Estimated by a model fitted to DFT

beta-Si3N4 (space group P63/m, #176), K on the Si site neighboring a vanadium interstitial defect by surrogate HSE -> E_bind ((K_Si-vanadium_i)^0 formed from K_Si^2- + vanadium_i^2+, > 0 is attractive) 3.63 eV
rutile GeO2, F on the O site neighboring Te on the O site by estimated HSE -> E_bind ((F_O-Te_O)^2+ formed from F_O^+ + Te_O^+, > 0 is attractive) 0.08 eV
θ-Al2O3 (space group C2/m, #12), C_i migration, charge state +4 by ML-predicted r²SCAN -> migration barrier 1.67 eV
cubic diamond (C), Sc substitutional neighboring a Li interstitial defect by ML-predicted HSE -> E_bind (neutral defects, > 0 is attractive) 5.6 eV
zincblende GaP (space group F-43m, #216), As on the P site neighboring S on the P site by estimated HSE -> E_bind ((As_P-S_P)^+ formed from As_P^0 + S_P^+, > 0 is attractive) -0.02 eV
antiferrodistortive SrTiO3, Be on the Ti site neighboring a Ti vacancy defect by estimated HSE -> E_bind ((Be_Ti-Vac_Ti)^0 formed from Be_Ti^0 + Vac_Ti^0, > 0 is attractive) 0.89 eV
β-Ga2O3, Ba on the Ga site neighboring F on the O site by surrogate HSE -> E_bind ((Ba_Ga-F_O)^2+ formed from Ba_Ga^+ + F_O^+, > 0 is attractive) 0.42 eV
monoclinic HfO2, La on the Hf site neighboring a Hf vacancy defect by ML-predicted HSE -> E_bind (neutral defects, > 0 is attractive) 1.35 eV
wurtzite AlN, Ge on the Al site neighboring a Ni interstitial defect by surrogate HSE -> E_bind ((Ge_Al-Ni_i)^- formed from Ge_Al^- + Ni_i^0, > 0 is attractive) 0.8 eV
MgO (space group Fm-3m, #225), F interstitial defect neighboring a H interstitial defect by ML-estimated HSE (remark: shallow levels aren't counted) -> (2+/+) level's depth below the conduction band minimum 6.41 eV
4H-SiC, N on the C site neighboring S on the Si site by surrogate HSE -> E_bind (neutral defects, > 0 is attractive) 1.55 eV
Ge-I, Hf substitutional neighboring an In substitutional by ML-estimated HSE -> E_bind (p-type limit, EF = Ev, > 0 is attractive) 0.1 eV
ordered Hf0.5Zr0.5O2 (space group Pc, #7), Ba on the Hf site neighboring P on the Hf site, an ordered alloy by surrogate HSE (remark: shallow levels aren't counted) -> (-/3-) level relative to the valence band maximum 4.64 eV
zincblende Si0.5Ge0.5, Ni on the Si site neighboring a Ni interstitial defect, an ordered alloy by estimated HSE -> E_bind (p-type limit, EF = Ev, > 0 is attractive) 0.43 eV
zinc-blende GaAs (space group F-43m), Se on As's site next to Si on Ga's site by surrogate HSE (remark: shallow levels aren't counted) -> (2+/0) level relative to the valence band maximum 1.11 eV
cubic Y2O3 (space group Ia-3, #206), Mn on the Y site neighboring Nb on the Y site by ML-HSE (remark: shallow levels aren't counted) -> (-/2-) level relative to the valence band maximum 5.15 eV
HfSiO4 (space group I41/amd, #141), Al on the Si site neighboring a Fe interstitial defect by ML-estimated HSE (remark: shallow levels aren't counted) -> (2+/+) level's depth below the conduction band minimum 5.13 eV
A-type La2O3, Ag on the La site neighboring a F interstitial defect by surrogate HSE -> E_bind (neutral defects, > 0 is attractive) 1.06 eV
quartz (SiO2) (space group P3221, #154), Sc on the Si site neighboring Zr on the Si site by ML-HSE -> E_bind (EF = Ev + Eg/2, > 0 is attractive) -0.18 eV
c-Si, Na interstitial defect neighboring a Na interstitial defect by ML-HSE -> E_bind (n-type limit, EF = Ec, > 0 is attractive) -0.03 eV
wurtzite GaN (space group P63mc, #186), Sr on the Ga site neighboring Y on the Ga site by ML-estimated HSE -> E_bind (neutral defects, > 0 is attractive) 0.01 eV
2H-MoS2, P on the S site neighboring Si on the S site by ML-predicted HSE -> E_bind ((P_S-Si_S)^2- formed from P_S^- + Si_S^-, > 0 is attractive) -0.11 eV
h-BN (space group P63/mmc, #194), Cu on the B site neighboring a Cu interstitial defect by surrogate HSE (remark: shallow levels aren't counted) -> (+/0) level relative to the valence band maximum 1.39 eV
monoclinic ZrO2 (space group P21/c, #14), Fe interstitial defect neighboring a Fe interstitial defect by ML-predicted HSE (remark: shallow levels aren't counted) -> (0/2-) level's depth below the conduction band minimum 0.19 eV
rutile SnO2 (space group P42/mnm, #136), C on the O site neighboring Mn on the Sn site by ML-predicted HSE -> E_bind (p-type limit, EF = Ev, > 0 is attractive) -0.22 eV
zincblende AlAs (space group F-43m, #216), Zr_i migration, charge state +4 by ML-estimated HSE -> migration barrier 2.1 eV
Cu2O (space group Pn-3m), Sr on Cu's site next to interstitial Ni by ML-predicted HSE (remark: shallow levels aren't counted) -> (+/-) level relative to the valence band maximum 1.77 eV
zinc-blende ZnSe (space group F-43m), Si on Zn's site next to a vacancy of Zn by ML-estimated HSE -> E_bind ((Si_Zn-Vac_Zn)^+ formed from Si_Zn^2+ + Vac_Zn^-, > 0 is attractive) 1.08 eV
InGaZnO4 (space group P2/m, #10), Fe on the Zn site neighboring Sn on the Ga site, an ordered alloy by ML-predicted HSE -> E_bind ((Fe_Zn-Sn_Ga)^2+ formed from Fe_Zn^+ + Sn_Ga^+, > 0 is attractive) -0.34 eV